Approximate values: calculated results with some random noise added.

Method: approximate r2SCAN; property: (+/0) charge transition level above the VBM; structure: the (C_N + Mg_B) complex in h-BN; value: about 0.58 eV.
If approximate HSE06 is used for Cl hopping between interstitial positions in trigonal GeO2 (No. 152, α-quartz, singly negative), the resulting [0 0 1] migration barrier is 0.29 eV.
The three-dimensional migration energy for Mg hopping between interstitial positions in cubic CdTe (No. 216, zinc-blende, doubly positive), according to approximate r2SCAN, is about 0.87 eV.
Here the W_sep (unrelaxed) for amorphous ZrO2 with a crystalline CrNb overlayer (remark: a learned potential made the glass) is given by approximate r2SCAN as about 2.58 J/m^2.
We report the approximate PBE0 association energy (V_In[-] + F_i[-] → (V_In-F_i)[2-], positive if bound) for the (V_In + F_i) complex in c-In2O3 (remark: v_In–F_i(-2) can rearrange into a lower defect; the host may rearrange around v_In–F_i(-2); v_In–F_i can rearrange into a lower defect; F_i can rearrange into a lower defect) as 0.54 eV.
Evaluating the E(solute at interface) − E(solute in bulk AlN) for Al- or Ga-site Mg at the AlN-on-GaN(0001) interface (impurity sheet density 2.85×10¹⁴ cm⁻²) with approximate HSE06 gives about -0.25 eV.
Modelling the Bi2Te2Se/antimonene vdW heterojunction (remark: unreliable, as it has next to no gap) with approximate r²SCAN+rVV10 with HSE06 band edges, one finds that the CBM of Bi2Te2Se relative to antimonene is about -1.4 eV.
For the (0/2-) charge transition level below the CBM of the (B_Si + Li_i) complex in alpha-quartz SiO2 (remark: the host may rearrange around B_Si–Li_i(-2); some electrons of B_Si–Li_i(-2) may be the host's own; B_Si–Li_i(-2) may not be converged), approximate HSE06 yields 0.01 eV.
Evaluating the association energy (Fermi energy at the conduction band edge, positive if bound) for the (F_i + F_i) complex in monoclinic InGaZnO4 (No. 10, atomically ordered alloy) (remark: F_i can rearrange into a lower defect) with approximate HSE06 gives about 0.25 eV.
Based on approximate HSE06, the CBM of AlN relative to GaN for the AlN/GaN(0001) interface is estimated at about 1.4 eV.
Estimated three-dimensional migration energy for Zn hopping between interstitial positions in cubic CaF2 (No. 225, fluorite-type, doubly positive) (approximate HSE06): 1.72 eV.
Applied to the phosphorus impurity replacing the silicon atom at site 3 (surrounded by 4 Ti and 2 Si) in atomic plane 1 of sample 6 of an amorphous Ti0.50(Si,Ge)0.50 contact to Si0.5Ge0.5, approximate r²SCAN (VASP, unrelaxed, k points: 4) gives the segregation energy with respect to a bulk site as about -1.31 eV.
The approximate r2SCAN value of the W_sep (unrelaxed) for amorphous HfSiO4 with a crystalline MoTiN2 overlayer, with 7 interfacial O atoms per nm² (remark: a learned potential made the glass) is about 2.3 J/m^2.
